| compound | theory | remark | W_sep [J/m^2] |
|---|---|---|---|
| film of BAs(110) on Sc2Te3(001) | ML-r²SCAN+rVV10 | this method failed a lab check | 0.60 |